Output of a DFT surrogate.

a-Al₀.₅Ta₀.₅O₁.₄₅N₀.₃₆ deposited on 4H-SiC; ML-r²SCAN with hybrid band edges (remark: a learned potential made the glass; this method failed a lab check); electron barrier 0.1 eV